Q: What does ML-r2SCAN+rVV10 with HSE06 band edges give for single-layer SnS contacted by In(101) (remark: this method failed a lab check)?
A: The n-SBH is 0.8 eV.

Task: estimate the ML-r2SCAN+rVV10 with HSE06 band edges result for single-layer Bi$_{2}$Te$_{3}$ contacted by Pt(100) (remark: this method failed a lab check).
Answer: n-SBH -0.4 eV

Task: estimate the ML-r2SCAN+rVV10 with HSE06 band edges result for monolayer HfS2 on Mg(10-10) (remark: this method failed a lab check).
Answer: n-SBH 0.2 eV

Q: What does ML-r2SCAN+rVV10 with HSE06 band edges give for single-layer WS$_{2}$ contacted by NbSe$_{2}$ (remark: this method failed a lab check)?
A: The n-SBH is 1.7 eV.

Task: estimate the ML-r2SCAN+rVV10 with HSE06 band edges result for single-layer Sb$_{2}$Te$_{3}$ contacted by W(111) (remark: this method failed a lab check).
Answer: n-SBH -0.1 eV

Task: estimate the ML-r2SCAN+rVV10 with HSE06 band edges result for monolayer SnS on CoSi2(110) (remark: this method failed a lab check).
Answer: n-SBH 1.1 eV

Q: What does ML-r2SCAN+rVV10 with HSE06 band edges give for single-layer MoSSe (Se side down) contacted by Nb$_{2}$CS$_{2}$ (remark: this method failed a lab check)?
A: The n-SBH is 1.7 eV.

Q: What does ML-r2SCAN+rVV10 with HSE06 band edges give for monolayer WS2 on NiTe2 (remark: this method failed a lab check)?
A: The n-SBH is 0.8 eV.